Estimates, from a fitted model

Columns: ML-estimated volume per atom [Å³ per atom]; ML-estimated formation enthalpy [eV/atom]; ML-estimated highest optical phonon frequency [cm⁻¹]; ML-estimated heat conductivity [W/(m K)]; ML-estimated Young's modulus [GPa]
LiAg4Sb2 | 20.0, -0.14, 223, 14.5, 36.4
P21/c Na2Ga2N3 | 12.88, -0.47, 738, 7.1, 137
Cs1.2Tl0.8PtS2 | 29.2, -0.80, 343, 0.81, 28.2
AgC2O4N2H8F | 9.31, -0.76, 3376, 0.93, 22.3
LiDyNiMoO6 | 10.91, -2.45, 834, 2.25, 161
Mg2CCl2O3 | 15.66, -2.23, 1767, 3.12, 52
CsLi2H4Cl3O2 | 16.35, -1.59, 2381, 0.78, 21.5
H2SiCO3SeF3 | 13.64, -1.75, 2993, 1.48, 19.5
K7TaC8BrO2 | 21.6, -0.69, 1896, 1.35, 31.9
NaBH6P2 | 12.27, -0.22, 2613, 1.91, 21.0
P21/m K2NaPO4 | 14.87, -2.52, 1075, 1.30, 50
Tl2SiS2Se | 26.8, -0.59, 578, 0.475, 23.1
IrO | 11.20, -0.42, 439, 48.4, 212
Li4PbSe3O | 19.43, -1.19, 539, 1.24, 42.7
Pbcn Yb2GeB2O8 | 10.29, -3.04, 1145, 5.0, 225
SrV2P2H6S14 | 18.95, -0.60, 1735, 1.15, 30.1
NaPrFe3Te5 | 25.6, -0.67, 242, 1.11, 48.7
K2ScH3C2O7 | 12.27, -1.93, 2644, 1.60, 45.3
NaRhCl6 | 24.1, -1.00, 356, 1.22, 20.5
NbAgSn | 19.03, -0.08, 222, 6.2, 135
CaPbAsO4 | 15.42, -2.03, 813, 1.63, 73
Eu0.7Gd0.3AsO4 | 13.44, -2.54, 899, 4.55, 124
Ca3Ni13B2 | 12.96, -0.27, 459, 37.5, 160
R-3c HgMo2P3O12 | 13.56, -2.17, 1178, 3.42, 110
Fm-3m HoBa2NdO6 | 16.96, -3.30, 681, 2.26, 140
PCrMo | 12.90, -0.51, 444, 9.3, 320
K2Si3Hf0.2Sn0.8O9 | 13.82, -2.86, 1109, 2.37, 113
Na2PrH4BrO4 | 13.18, -1.91, 3261, 1.44, 46.2
Fd-3m CdAsPt5 | 16.03, -0.27, 228, 22.8, 166
Fe2Ag2Se2OF2 | 16.76, -1.09, 519, 1.56, 52
CaLu2Te4 | 32.4, -1.58, 178, 1.42, 52
RbNa4TlZn4Se8 | 25.4, -0.97, 254, 0.63, 38.3